KNa4GeP3 (Pnma) | ML-r2SCAN+rVV10 shifted to the HSE06 gap | n∞: 2.6
Zn4MgS5 (P3m1, #156) | ML-r2SCAN+rVV10 | SOC-corrected cohesive energy: 3.5 eV/atom